Machine-learning estimates, not calculations

| formula | functional | remark | result |
|---|---|---|---|
| Nb3Te(111) on top of SrTa2O6(101) | surrogate r2SCAN+rVV10 | this method failed a lab check: work of separation | ideal work of separation (W_sep) 1.66 J/m2 |
| YPo(100) on top of PbCl2(100) | surrogate r2SCAN+rVV10 | this method failed a lab check: work of separation | ideal work of separation (W_sep) 0.48 J/m2 |
| AlB2-type YSi2(10-10) on top of Bi(0001) | surrogate r2SCAN+rVV10 | - | ideal work of separation (W_sep) 0.59 J/m2 |
| TaO2(100) on top of LaCu2(0001) | surrogate r2SCAN+rVV10 | - | ideal work of separation (W_sep) 1.55 J/m2 |
| Pd2B(101) on top of HfSiO4(101) | surrogate r2SCAN+rVV10 | this method failed a lab check: work of separation | ideal work of separation (W_sep) 1.19 J/m2 |
| B-terminated MoB2(0001) (rhombohedral MoB2 type)/Ce(001) interface | surrogate r2SCAN+rVV10 | this method has passed no lab check, and failed one on pairs that react | separation work 4.17 J/m2 |
| Re(10-10) on top of HfSiS(001) | surrogate r2SCAN+rVV10 | - | ideal work of separation (W_sep) 1.95 J/m2 |
| Fd-3m PrMg2(111) on Fm-3m Rb2O(111) | surrogate r2SCAN+rVV10 | this method failed a lab check: work of separation | ideal work of separation (W_sep) 0.65 J/m2 |